ML-r²SCAN+rVV10 predicts that the tetragonal MoB (001)/tetragonal AlInAs₂ (100) [zincblende (110)] interface has an interfacial dipole shift of 0.25 eV.
ML-r2SCAN predicts that tetragonal La₃Ga₈Ni₄Au (space group I4̄m2, #119) has a Θ_D of 289 K.
ML-r2SCAN predicts that cubic ZnCu₉Rh₂ (space group Pm3̄m, #221) has a solar absorptance α_s (opaque) of 31.6 %.
ML-r2SCAN predicts that CdV2O6 (space group Pnnm) has a ΔE(VB1–VB2) of 0.003 eV.
ML-r2SCAN gives tetragonal Rb₄CdV₅O₁₅I (space group P4, #75) a maximum longitudinal piezoelectric voltage coefficient of 267 mV m/N.
ML-r2SCAN predicts that rhombohedral MnRh₄Zn₃ (space group R3̄m, #166) has an imaginary part of the interband dielectric function at 5 eV of 6.12.
ML-r2SCAN gives cubic MgNiRuGe (space group F4̄3m, #216) an intensity reflection coefficient at 650 nm of 52.0 %.
ML-r²SCAN shifted to the HSE06 gap+SOC gives orthorhombic Tl₄PbBr₆ (space group Pbam, #55) a birefringence value (Δn) at λ = 589 nm of 0.034.
ML-r2SCAN gives orthorhombic Si₆TaPb₅ (space group Cmmm, #65) an estimated band-gap energy (incl. SOC) of 0.00 eV.
ML-r2SCAN predicts that ScB2Pt2 (space group I4/mcm) has an absorption cross section per particle volume (C_abs/V) for a small sphere immersed in water, 400 to 700 nm of 15.8 μm²/μm³.
ML-r²SCAN+rVV10 and r²SCAN predicts that orthorhombic Ta₂SnO₆ (space group P2₁2₁2, #18) has a highest transverse thin-film piezoelectric coefficient e_31,f of 0.98 C/m2.
ML-r2SCAN predicts that tetragonal La₅Ru₂Ga (space group I4/mcm, #140) has a cohesive energy (E_coh) of 4.78 eV/atom.
ML-r²SCAN+rVV10 gives the In (101)/B-terminated rhenium diboride-structured ReB₂ (0001) interface (remark: this method failed a lab check) an interfacial work of adhesion (bounded above by 2γ of the metal) of 1.03 J/m2.
ML-r2SCAN predicts that Ra3Rh(CN)3 (space group P63/m) has an electron effective mass m_e* along the c direction of 0.75 m₀.
ML-r²SCAN+rVV10 shifted to the HSE06 gap gives monoclinic K₅LiBr₆ (space group C2/m, #12) a direct absorption onset at α = 1 μm⁻¹ of 5.63 eV.
ML-r2SCAN gives tetragonal Sc₂W₃CuGe₄ (space group P4̄m2, #115) a Drude plasma energy (maximum over directions) of 3.07 eV.
ML-r2SCAN predicts that monoclinic Cu₂InZn₂ (space group C2/c, #15) has an imaginary part of the interband dielectric function at 0.75 eV of 44.3.
ML-r2SCAN predicts that tetragonal La₂Sr₂Ti (space group P4/mmm, #123) has a CIE L* of 82.4.
ML-r2SCAN gives orthorhombic ScMn₅Pt₆ (space group Cmmm, #65) a DOS at E_F of 0.244 per eV per atom.
ML-HSE06 predicts that tetragonal lithium samarium molybdate (space group I4̄, #82) (remark: 4f levels left out) has an estimated minimum vertical band gap in the presence of SOC of 4.80 eV.
ML-r2SCAN gives orthorhombic Mg₆GaAs (space group Amm2, #38) an intensity reflection coefficient at 633 nm of 72.8 %.
ML-r2SCAN predicts that monoclinic magnesium acetylide (space group C2/m, #12) has a polaronic binding energy of a conduction electron of 92 meV.
ML-r²SCAN+rVV10 predicts that K3Ce3Y3Zr2In3Se16 (space group P4/nmm) has an imaginary part of the interband dielectric function at 5 eV of 8.5.
ML-HSE06 predicts that Y3WN5 (space group I4/mcm) has a refractive index n of 2.68.
ML-r2SCAN predicts that hexagonal Cr₂PdN (space group P6̄m2, #187) has a cohesive energy (E_coh) of 4.32 eV/atom.
ML-r²SCAN+rVV10 gives hexagonal NaLiSc₄Ag₂O₈ (space group P6₃/mmc, #194) a hole DOS effective mass of 7.6 m₀.
ML-r2SCAN gives hexagonal DyHTe (space group P6̄m2, #187) a hole effective mass in the ab plane of 0.169 m₀.
ML-r²SCAN+SOC gives monoclinic Ni(TeO₃)₂ (space group P2₁/c, #14) a conduction-band spin-splitting constant α of 0.0000 eV Å.
ML-r2SCAN predicts that tetragonal La₂Be₂HfO₇ (space group P4̄2₁m, #113) has a largest longitudinal piezoelectric stress constant of 0.36 C/m2.
ML-r2SCAN predicts that hexagonal LaCuMg (space group P6̄2m, #189) has an intensity reflection coefficient at 633 nm of 64.4 %.
ML-r²SCAN+rVV10 predicts that orthorhombic CaAsTe (space group Cmcm, #63) has an equivalent Debye temperature for the first phonon frequency moment of 250 K.
ML-r²SCAN+U gives monoclinic Hf₂Ti₆Co₂Pd₄O₁₉ (space group C2/m, #12) (at T = 300 K) a lattice thermal conductivity at a crystallite size of 100 nm of 3.78 W m-1 K-1.